Estimates from a network trained on simulations for real and hypothetical materials

When Rh2ZnAl [P4/mmm] is calculated with ML-DFT (r2SCAN), the estimated bandgap is 0.00 eV.

When CFeS4Tl [No. 2] is calculated with ML-r2SCAN+U, the estimated bandgap is 1.07 eV.

When the In0.3125Ga0.6875As0.9375P0.0625/In0.25Al0.75As0.3125P0.6875 heterojunction, strained to InAs0.1875P0.8125 (001) is calculated with ML-HSE06 + spin-orbit coupling (remark: this method failed a lab check), the ΔE_v (first layer relative to the second layer) is 0.50 eV.

When ReO3 on diamond(111) is calculated with ML-DFT (r2SCAN), the interface energy E_int is 1.91 J/m^2.

We ran ML-r2SCAN+rVV10 on P2NiSe2S4 [P-42m] (at 300 K) and found that its κ_lat without phonon-isotope scattering is 3.8 W m-1 K-1.

When a substitutional N impurity at the O site (NO) in O2Sc2Se [No. 194] is calculated with ML-r2SCAN with HSE06 band edges (remark: further charges may be stable), the E(1−/0) - E_VBM is 0.02 eV.

When a rhombohedral Ba2BiSbO6(11-20)/hexagonal BN(0001) stack is calculated with ML-r2SCAN+rVV10 with HSE06 band edges, the ΔE_v (film relative to the substrate) is 0.76 eV.

When Cd2Cu4Ge2PbS9 [No. 31] (T = 300 K) is calculated with ML-DFT (r2SCAN), the κ_lat without phonon-isotope scattering is 1.22 W m-1 K-1.